Machine-learning estimates for possibly hypothetical materials.

When a Ni3P(110)/BaMoO4(001) Schottky contact is calculated with ML-r2SCAN+rVV10 with HSE06 band edges (remark: this method failed a lab check), the electron injection barrier is 1.3 eV.

We ran ML-r2SCAN+rVV10 with HSE06 band edges on a ScAl3(110)/TiS2(0001) Schottky contact (remark: this method failed a lab check) and found that its electron injection barrier is 0.2 eV.

We ran ML-r2SCAN+rVV10 with HSE06 band edges on a K(110)/AlInAs2(100) [zincblende (110)] Schottky contact (remark: this method failed a lab check) and found that its electron injection barrier is 0.4 eV.

We ran ML-r2SCAN+rVV10 with HSE06 band edges on a NbSe2(0001)/Pb2ZrTiO6(100) [perovskite (110)] Schottky contact (remark: this method failed a lab check) and found that its electron injection barrier is 2.5 eV.

When Fm-3m Ag(111) on R-3m Bi2Se3(0001) is calculated with ML-r2SCAN+rVV10 with HSE06 band edges (remark: this method failed a lab check), the electron injection barrier is -1.0 eV.

We ran ML-r2SCAN+rVV10 with HSE06 band edges on a Pt2Ge(10-10)/ZnSe(110) Schottky contact (remark: this method failed a lab check) and found that its electron injection barrier is 1.1 eV.

When a Ti2InN(0001)/Rb2Te(110) Schottky contact is calculated with ML-r2SCAN+rVV10 with HSE06 band edges (remark: this method failed a lab check), the electron injection barrier is 0.1 eV.

When Fm-3m CoSi2(110) on P63/mmc LiNbO2(0001) is calculated with ML-r2SCAN+rVV10 with HSE06 band edges (remark: this method failed a lab check), the electron injection barrier is 2.2 eV.

We ran ML-r2SCAN+rVV10 with HSE06 band edges on Fm-3m HfN(100) on P63/mmc InGaO3(11-20) (remark: this method failed a lab check) and found that its electron injection barrier is -0.3 eV.

When Fm-3m Ni(100) on Fm-3m Mg2Ge(111) is calculated with ML-r2SCAN+rVV10 with HSE06 band edges (remark: this method failed a lab check), the electron injection barrier is -0.1 eV.

When P-62m Pd2Si(0001) on P42/mnm GeO2(100) is calculated with ML-r2SCAN+rVV10 with HSE06 band edges (remark: this method failed a lab check), the electron injection barrier is -0.1 eV.

We ran ML-r2SCAN+rVV10 with HSE06 band edges on R-3m Bi(01-15) on P3121 GaPO4(10-10), fit 2 (remark: this method failed a lab check) and found that its electron injection barrier is 0.7 eV.